Task: estimate the ML-r2SCAN+rVV10 result for Mn20H12B2Br2 [P21/c, #14].
Answer: electron density of states mass 3.6 m_e

Q: What does ML-r2SCAN meta-GGA give for Mg30CdZnO32 [P4/mmm, #123]?
A: The electron density of states mass is 0.36 m_e.

Task: estimate the ML-r2SCAN meta-GGA result for NaEuP4O12 [P21/c, #14].
Answer: electron density of states mass 17.0 m_e

Task: estimate the ML-r2SCAN meta-GGA result for BaSiSeO6 [C2].
Answer: electron density of states mass 0.79 m_e

Task: estimate the ML-r2SCAN+rVV10 result for Rb2Mn3O4 [Ibam].
Answer: electron density of states mass 0.41 m_e

Q: What does ML-r2SCAN+rVV10 give for Lu2ZnS4 [Fd-3m]?
A: The electron density of states mass is 0.251 m_e.

Q: What does ML-r2SCAN+rVV10 give for TeSF2 [P21, #4]?
A: The electron density of states mass is 2.67 m_e.

Task: estimate the ML-r2SCAN+rVV10 result for C4H14ZrN2S4 [Pmm2, #25].
Answer: electron density of states mass 5.9 m_e

Task: estimate the ML-r2SCAN meta-GGA result for Ba2BiScTi2S9 [Cmmm, #65].
Answer: electron density of states mass 1.39 m_e

Q: What does ML-r2SCAN meta-GGA give for Rb3Y2TiS6 [C2/m, #12]?
A: The electron density of states mass is 2.36 m_e.

Q: What does ML-r2SCAN+rVV10 give for K2Rb2TeSe [P4mm, #99]?
A: The electron density of states mass is 0.30 m_e.

Task: estimate the ML-r2SCAN+rVV10 result for Cs5Fr3Cl8 [R-3m, #166].
Answer: electron density of states mass 0.39 m_e